{"compound": "CdPdWO₆ (cadmium palladium tungsten oxide)", "space_group": "P312, trigonal", "system": "(0001) face, from the bulk band edges", "method": "ML-r2SCAN", "conduction band minimum below the vacuum level [eV]": 5.06}
{"compound": "DyFSe(013) surface", "space_group": "Pmmn, orthorhombic", "system": "from the bulk band edges", "method": "ML-HSE06", "remark": "4f levels left out", "conduction band minimum below the vacuum level [eV]": 3.21}
{"compound": "BiF₃N₂(011) surface", "space_group": "P2₁/m, monoclinic", "system": "from the bulk band edges", "method": "ML-HSE06", "conduction band minimum below the vacuum level [eV]": 2.31}
{"compound": "NiO₅PSb(010) surface", "space_group": "P1̄, triclinic", "system": "from the bulk band edges", "method": "ML-HSE06", "conduction band minimum below the vacuum level [eV]": 3.24}
{"compound": "zircon-type O₄TbV(100) surface", "system": "from the bulk band edges", "method": "ML-HSE06", "remark": "4f levels left out", "conduction band minimum below the vacuum level [eV]": 4.20}
{"compound": "AlBaGeInP₄(001) surface", "space_group": "P4̄m2, tetragonal", "system": "from the bulk band edges", "method": "ML-HSE06", "conduction band minimum below the vacuum level [eV]": 1.61}
{"compound": "CuAgSeO", "space_group": "I212121", "system": "(110) surface, from the bulk band edges", "method": "ML-r2SCAN", "conduction band minimum below the vacuum level [eV]": 5.20}
{"compound": "ZnTiO₃ (zinc titanium oxide)", "space_group": "Pnma, orthorhombic", "system": "(001) face, from the bulk band edges", "method": "ML-HSE06", "conduction band minimum below the vacuum level [eV]": 3.38}
{"compound": "BaSnN₂ (barium tin nitride)", "space_group": "P2₁2₁2₁, orthorhombic", "system": "(001) face, from the bulk band edges", "method": "ML-r2SCAN", "conduction band minimum below the vacuum level [eV]": 1.74}
{"compound": "LuO₄P(112) surface", "space_group": "I4₁/amd, tetragonal", "system": "from the bulk band edges", "method": "ML-HSE06", "conduction band minimum below the vacuum level [eV]": 0.75}
{"compound": "Cu₂CaSnS₄ (copper calcium tin sulfide)", "space_group": "Pmn2₁, orthorhombic", "system": "(010) face, from the bulk band edges", "method": "ML-r2SCAN", "conduction band minimum below the vacuum level [eV]": 4.15}
{"compound": "SrTiV₂O₈ (strontium titanium vanadium oxide)", "space_group": "C2/m, monoclinic", "system": "(110) face, from the bulk band edges", "method": "ML-r2SCAN", "conduction band minimum below the vacuum level [eV]": 5.40}